Estimates for ideal, clean interfaces

Within ML-estimated r²SCAN+rVV10, a film of TiC(100) on CuSe2(101) is found to have an ideal work of separation (W_sep) of 1.1 J/m2.
Within ML-estimated r²SCAN+rVV10, a Ni(001)/TaN-terminated TaN(11−21) (ε-TaN type) stack (remark: this method has passed no lab check, and failed one on pairs that react) is found to have a separation work of 3.5 J/m2.
a film of Ta2O5(100) on GaP(110) was studied in ML-estimated r²SCAN+rVV10, where its ideal work of separation (W_sep) equals 0.4 J/m2.
Fd-3m TiW(111) [bcc (111)] on P42/mnm MgH2(101) was studied in ML-estimated r²SCAN+rVV10 (remark: this method failed a lab check: work of separation), where its ideal work of separation (W_sep) equals 2.2 J/m2.
Within ML-estimated r²SCAN+rVV10, a film of BaH2(001) on AgLaOS(001) is found to have an ideal work of separation (W_sep) of 1.6 J/m2.
Within ML-estimated r²SCAN+rVV10, a film of rhombohedral Ga2O3(01-12) on CaWO4(001) is found to have an ideal work of separation (W_sep) of 1.6 J/m2.
Within ML-estimated r²SCAN+rVV10, a film of SrHg(100) on Sr3P2O8(0001) (remark: this method failed a lab check: work of separation) is found to have an ideal work of separation (W_sep) of 0.4 J/m2.
Within ML-estimated r²SCAN+rVV10, P63/mmc PtSn(10-10) on Pnma Cr3C2(100) is found to have an ideal work of separation (W_sep) of 2.7 J/m2.
a film of PtCoO2(11-20) on Sb2Se3(100) was studied in ML-estimated r²SCAN+rVV10 (remark: this method failed a lab check: work of separation), where its ideal work of separation (W_sep) equals 1.1 J/m2.
a film of Zr2InN(0001) on YPd3(111) was studied in ML-estimated r²SCAN+rVV10, where its ideal work of separation (W_sep) equals 3.7 J/m2.
Within ML-estimated r²SCAN+rVV10, a film of Ti3Al(0001) on GeSb2Te4(0001) (remark: this method failed a lab check: work of separation) is found to have an ideal work of separation (W_sep) of 1.7 J/m2.
a film of PtTe(0001) on Rb2PtCl6(111) was studied in ML-estimated r²SCAN+rVV10 (remark: this method failed a lab check: work of separation), where its ideal work of separation (W_sep) equals 0.3 J/m2.
Pm-3m MgAu(111) on P-3m1 Co2AlSi2(0001) was studied in ML-estimated r²SCAN+rVV10, where its ideal work of separation (W_sep) equals 2.2 J/m2.
Within ML-estimated r²SCAN+rVV10, a film of WC(10-10) on CuScO2(10-10) (remark: this method failed a lab check: work of separation) is found to have an ideal work of separation (W_sep) of 1 J/m2.
a film of SrPd2(111) on TiSi2(001) (Fddd) was studied in ML-estimated r²SCAN+rVV10, where its ideal work of separation (W_sep) equals 2.3 J/m2.
a film of rhombohedral InSe(0001) on MoSe2(0001) was studied in ML-estimated r²SCAN+rVV10, where its ideal work of separation (W_sep) equals 0.3 J/m2.
Within ML-estimated r²SCAN+rVV10, a film of tetragonal MoO2(001) on FeAl6(111) is found to have an ideal work of separation (W_sep) of 2.2 J/m2.
Within ML-estimated r²SCAN+rVV10, I4/mcm CoSn2(100) on Pm-3m TiIr3(110) is found to have an ideal work of separation (W_sep) of 3.3 J/m2.
a film of rhombohedral LaAlO3(01-12) on K3AuO(100) was studied in ML-estimated r²SCAN+rVV10, where its ideal work of separation (W_sep) equals 0.8 J/m2.
Within ML-estimated r²SCAN+rVV10, a film of hexagonal Co(10-10) on Li(100) is found to have an ideal work of separation (W_sep) of 2.3 J/m2.
a film of ScPt(110) on Ir(110) was studied in ML-estimated r²SCAN+rVV10, where its ideal work of separation (W_sep) equals 4.6 J/m2.
a Pt3Sn(111)/N-terminated ε-Fe2N-type Ta2N(11−21) stack was studied in ML-estimated r²SCAN+rVV10 (remark: this method has passed no lab check, and failed one on pairs that react), where its separation work equals 2.3 J/m2.
Within ML-estimated r²SCAN+rVV10, P3121 GaPO4(0001) on P63mc BeO(11-20) is found to have an ideal work of separation (W_sep) of 1 J/m2.
a film of YB4(100) on Ag2BaSnSe4(010) was studied in ML-estimated r²SCAN+rVV10 (remark: this method failed a lab check: work of separation), where its ideal work of separation (W_sep) equals 2 J/m2.